Estimated by a model fitted to DFT

{"formula": "silicon", "case": "Cr-Cr pair (Cr_i–Cr_i)", "xc": "estimated HSE06", "association energy ((Cr_i-Cr_i)⁰ formed from Cr_i⁰ + Cr_i⁰, > 0 is attractive) [eV]": 0.98}
{"formula": "β-Ga2O3", "sg": "C2/m", "case": "C on Ga's site next to C on O's site", "xc": "surrogate HSE06", "association energy ((C_Ga-C_O)⁰ formed from C_Ga⁺ + C_O⁻, > 0 is attractive) [eV]": 2.59}
{"formula": "magnesium oxide", "case": "Ga-P pair (Ga_Mg–P_O)", "xc": "ML-HSE06", "association energy ((Ga_Mg-P_O)²⁻ formed from Ga_Mg⁻ + P_O⁻, > 0 is attractive) [eV]": 0.51}
{"formula": "alpha-SnO", "sg": "P4/nmm", "case": "Na on Sn's site next to Si on Sn's site", "xc": "surrogate HSE06", "association energy (p-type limit, E_F = E_v, > 0 is attractive) [eV]": 0.3}
{"formula": "ordered Hf0.5Zr0.5O2", "sg": "Pc", "case": "In-Na pair (In_Zr–Na_Zr), ordered alloy structure", "xc": "surrogate HSE06", "association energy (n-type limit, E_F = E_c, > 0 is attractive) [eV]": -0.37}
{"formula": "alpha-quartz germania", "sg": "P3121", "case": "P-Cr pair (P_O–Cr_i)", "xc": "ML-estimated HSE06", "association energy (E_F = E_v + E_g/2, > 0 is attractive) [eV]": 2.02}
{"formula": "hexagonal boron nitride", "case": "Hf-H pair (Hf_B–H_i)", "xc": "ML-predicted HSE06", "association energy (neutral defects, > 0 is attractive) [eV]": 4.37}
{"formula": "baddeleyite (zirconium dioxide)", "case": "Sr-Zr pair (Sr_Zr–Zr_i)", "xc": "ML-HSE06", "association energy ((Sr_Zr-Zr_i)⁰ formed from Sr_Zr²⁻ + Zr_i²⁺, > 0 is attractive) [eV]": 1.25}
{"formula": "rhombohedral LaAlO3", "sg": "R-3c", "case": "Re on La's site next to Se on O's site", "xc": "ML-predicted HSE06", "association energy ((Re_La-Se_O)⁶⁺ formed from Re_La⁴⁺ + Se_O²⁺, > 0 is attractive) [eV]": -0.32}
{"formula": "monoclinic HfO2", "sg": "P21/c", "case": "Li on Hf's site next to Sr on Hf's site", "xc": "ML-estimated HSE06", "association energy ((Li_Hf-Sr_Hf)⁰ formed from Li_Hf⁰ + Sr_Hf⁰, > 0 is attractive) [eV]": 1.71}
{"formula": "alpha-aluminum oxide", "sg": "R-3c", "case": "Ag-Cu pair (Ag_Al–Cu_i)", "xc": "ML-predicted HSE06", "association energy ((Ag_Al-Cu_i)⁰ formed from Ag_Al²⁻ + Cu_i²⁺, > 0 is attractive) [eV]": 2.25}
{"formula": "4H-silicon carbide", "sg": "P63mc", "case": "In-P pair (In_C–P_Si)", "xc": "estimated HSE06", "association energy ((In_C-P_Si)⁺ formed from In_C⁰ + P_Si⁺, > 0 is attractive) [eV]": 0.89}
{"formula": "β-silicon nitride", "sg": "P63/m", "case": "B-C pair (B_Si–C_Si)", "xc": "ML-predicted HSE06", "association energy (E_F = E_v + E_g/2, > 0 is attractive) [eV]": 0.07}
{"formula": "zinc-blende Si0.5Ge0.5", "sg": "F-43m", "case": "Hf-O pair (Hf_Si–O_Ge), ordered alloy structure", "xc": "ML-estimated HSE06", "association energy (n-type limit, E_F = E_c, > 0 is attractive) [eV]": 1.56}
{"formula": "2H-tungsten diselenide", "case": "Fe-Zr pair (Fe_W–Zr_W)", "xc": "ML-HSE06", "association energy ((Fe_W-Zr_W)⁻ formed from Fe_W⁰ + Zr_W⁻, > 0 is attractive) [eV]": 0.15}
{"formula": "alpha-quartz silica", "case": "As-As pair (As_O–As_Si)", "xc": "estimated HSE06", "association energy (neutral defects, > 0 is attractive) [eV]": 3.78}
{"formula": "germanium", "case": "vanadium at a substitutional site complexed with Zn at a substitutional site", "xc": "surrogate HSE06", "association energy (p-type limit, E_F = E_v, > 0 is attractive) [eV]": 0.91}
{"formula": "zinc-blende AlAs", "sg": "F-43m", "case": "Si on As's site next to interstitial Na", "xc": "ML-estimated HSE06", "association energy (p-type limit, E_F = E_v, > 0 is attractive) [eV]": 0.48}
{"formula": "gallium antimonide", "case": "Nb-Sr pair (Nb_Ga–Sr_Ga)", "xc": "ML-estimated HSE06", "association energy (n-type limit, E_F = E_c, > 0 is attractive) [eV]": 0.03}
{"formula": "hexagonal La2O3", "sg": "P-3m1", "case": "Sn on La's site next to interstitial Li", "xc": "ML-predicted HSE06", "association energy ((Sn_La-Li_i)²⁺ formed from Sn_La⁺ + Li_i⁺, > 0 is attractive) [eV]": 0.27}
{"formula": "zinc-blende GaP", "sg": "F-43m", "case": "Te on P's site next to interstitial C", "xc": "ML-HSE06", "association energy (neutral defects, > 0 is attractive) [eV]": 1.4}
{"formula": "tetragonal STO", "sg": "I4/mcm", "case": "Ga-Ti pair (Ga_Ti–Ti_i)", "xc": "ML-estimated HSE06", "association energy (neutral defects, > 0 is attractive) [eV]": 3.46}
{"formula": "hafnium silicate", "sg": "I41/amd", "case": "C-Ti pair (C_Si–Ti_Hf)", "xc": "surrogate HSE06", "association energy ((C_Si-Ti_Hf)⁻ formed from C_Si⁰ + Ti_Hf⁻, > 0 is attractive) [eV]": 0.24}
{"formula": "disilicon dinitride oxide", "sg": "Cmc21", "case": "P-Ta pair (P_O–Ta_Si)", "xc": "ML-HSE06", "association energy ((P_O-Ta_Si)²⁻ formed from P_O⁻ + Ta_Si⁻, > 0 is attractive) [eV]": 0.08}
{"formula": "IGZO", "sg": "P2/m", "case": "Al-Be pair (Al_Zn–Be_In), ordered alloy structure", "xc": "ML-predicted HSE06", "association energy ((Al_Zn-Be_In)⁰ formed from Al_Zn⁺ + Be_In⁻, > 0 is attractive) [eV]": 0.41}
{"formula": "gallium nitride", "case": "F-Ga pair (F_N–Ga_i)", "xc": "ML-estimated HSE06", "association energy ((F_N-Ga_i)⁵⁺ formed from F_N²⁺ + Ga_i³⁺, > 0 is attractive) [eV]": -2.47}
{"formula": "aluminum nitride", "case": "Be-Fe pair (Be_Al–Fe_Al)", "xc": "ML-predicted HSE06", "association energy (neutral defects, > 0 is attractive) [eV]": 0.29}
{"formula": "2H-molybdenum disulphide", "sg": "P63/mmc", "case": "O-Mo pair (O_S–Mo_i)", "xc": "estimated HSE06", "association energy ((O_S-Mo_i)⁺ formed from O_S⁰ + Mo_i⁺, > 0 is attractive) [eV]": 0.29}
{"formula": "indium phosphide", "case": "vacancy-N pair (Va_P–N_i)", "xc": "surrogate HSE06", "association energy (neutral defects, > 0 is attractive) [eV]": 2.43}
{"formula": "wurtzite beryllium oxide", "sg": "P63mc", "case": "Hf-Se pair (Hf_Be–Se_O)", "xc": "estimated HSE06", "association energy ((Hf_Be-Se_O)⁴⁻ formed from Hf_Be²⁻ + Se_O²⁻, > 0 is attractive) [eV]": 1.01}
{"formula": "cuprite copper(I) oxide", "case": "Cl-N pair (Cl_O–N_O)", "xc": "estimated HSE06", "association energy (E_F = E_v + E_g/2, > 0 is attractive) [eV]": 0.49}
{"formula": "anatase TiO2", "sg": "I41/amd", "case": "Al on Ti's site next to Y on Ti's site", "xc": "estimated HSE06", "association energy (n-type limit, E_F = E_c, > 0 is attractive) [eV]": -0.01}